Surrogate-model predictions

ML-estimated hybrid DFT (HSE06) run on m-HfO2, complex of sulfur substituting for oxygen and manganese substituting for hafnium (S_O–Mn_Hf) (remark: shallow levels aren't counted) finished: transition level above valence band (+2/+1) = 1.88 eV
ML-estimated hybrid DFT (HSE06) run on AlN, complex of molybdenum substituting for aluminum and beryllium substituting for aluminum (Mo_Al–Be_Al) finished: binding energy (positive if they attract) (Fermi level at the conduction band's bottom) = -0.35 eV
ML-predicted hybrid DFT (HSE06) run on GaN, complex of tantalum substituting for gallium and lithium substituting for gallium (Ta_Ga–Li_Ga) finished: binding energy (positive if they attract) (Li_Ga(-1) + Ta_Ga(+2) → Li_Ga–Ta_Ga(+1)) = 1.4 eV
ML-estimated hybrid DFT (HSE06) run on 4H-SiC in #186, complex of cadmium substituting for carbon and arsenic substituting for carbon (Cd_C–As_C) finished: binding energy (positive if they attract) (between neutral defects) = 2.22 eV
estimated hybrid DFT (HSE06) run on α-Al2O3 in R-3c, C on O's site next to interstitial Li (remark: shallow levels aren't counted) finished: transition level above valence band (+4/+3) = 1.78 eV
surrogate hybrid DFT (HSE06) run on Si, complex of a nickel interstitial and substitutional silver (Ni_i–Ag_Si) finished: binding energy (positive if they attract) (Fermi level at the conduction band's bottom) = 0.87 eV